These calculated values have been blurred a little, so none is exact.

Q: What is the approximate r2SCAN meta-GGA unrelaxed work of separation for Rh3Sn on amorphous SiO2 (remark: a learned potential made the glass)? A: about 0.4 J/m².
Going by approximate r2SCAN meta-GGA, the shift of the band offsets (In0.5Al0.5As less In0.5Ga0.5As) for B substituting for Al, Ga or In at the In₀.₅Al₀.₅As/In₀.₅Ga₀.₅As(001) interface (0.72·10¹⁴ at./cm²) should be 0.02 eV.
The approximate HSE06 hybrid DFT functional places the metastable transition level below conduction band (-2/-3) for the Fᵢ–v(Ga) pair in wurtzite GaN (P6₃mc, #186) (remark: v_Ga–F_i can rearrange into a lower defect) at about 0.3 eV.
At the approximate r2SCAN meta-GGA level, the energy relative to the main interface site (in place of N, in the interior of Al0.25Ga0.75N) for interfacial N-site Sb in the Al₀.₂₅Ga₀.₇₅N/GaN(0001) heterostructure (2.85·10¹⁴ at./cm²) is about 0.48 eV.
The short answer is that the approximate r2SCAN+rVV10 with HSE06 band edges electron barrier for cubic PaAs(100) on trigonal SrMg₂Sb₂(0001) (remark: this method failed a lab check: a barrier's change between two metals on one substrate) is about 0.81 eV.
Within the approximate HSE06+SOC approximation, the shift of the electron barrier for S_Si at the a-Ti₀.₅₀Si₀.₅₀/Si contact (sample 26, plane 2, site 2, neighbours: 1 Ti, 4 Si) takes the value -0.03 eV.
In the approximate r2SCAN meta-GGA description of the interface of Al0.5Ga0.5As on GaAs(001), the conduction band offset (Al0.5Ga0.5As less GaAs) is 0.2 eV.
For vacancy-assisted diffusion of substitutional C on N sites in β-Si₃N₄ (neutral charge state) (remark: In r2SCAN a form with the empty site further from the guest, or the host further rearranged, lies up to 0.4 eV below the lowest compact form; The program warned of excitonic_instability at the lowest form or on the highest hop, so an electronic state may not be the lowest; At the highest saddle the closed shell isn't the lowest electronic state), the top of the highest hop in which the guest moves expected from approximate r2SCAN meta-GGA is about 5.4 eV.
Applied to the Ti(Hf)–B(Si) pair in zircon-type HfSiO₄, approximate r2SCAN meta-GGA gives the binding energy (positive if they attract) (B_Si(-1) + Ti_Hf(-1) → B_Si–Ti_Hf(-2)) as about -0.27 eV.
Next is orthorhombic GeAsSe(001) with an orthorhombic Ba₂ZnSb₂(010) overlayer, where approximate r2SCAN+rVV10 puts the work of separation at 0.59 J/m².
For a Σ17(410) grain boundary in Cu, second form, with C for its tight atom, the segregation energy per defect expected from approximate r2SCAN (Ansatz, on a learned potential's structure, mesh ang: 32) is -1.0 eV.
The segregation energy from the bulk for sample 17 of the contact of amorphous Ti₀.₅₀Si₀.₅₀ on silicon with Si replaced by Sb at plane 3, site 1 (4 Si neighbours), according to approximate HSE06+SOC, is about -0.33 eV.
Density functional theory with approximate r2SCAN meta-GGA puts the lowest energy found relative to the nearest pair (charge +2, 3.43 Å apart) for the Hf(Al)–F(O) pair in sapphire (Al₂O₃) at -0.5 eV.
In this work, the binding energy (positive if they attract) (between neutral defects) for the S(N)–Mg(Ga) pair in wurtzite GaN at the approximate HSE06 hybrid DFT level is 3.6 eV.
Based on approximate r2SCAN meta-GGA, the migration barrier (within the (0 0 1) plane) for vacancy-assisted diffusion of substitutional Cl on O sites in wurtzite BeO (3+ charge state) (remark: The guest and the vacancy have formal charges of one sign, so they may repel, and be kept together only by the definition) is estimated at about 2.9 eV.
For the Ga(Sb)–Be(Ga) pair in zinc-blende GaSb, the metastable transition level below conduction band (-2/-3) expected from approximate HSE06 hybrid DFT is 0.0 eV.
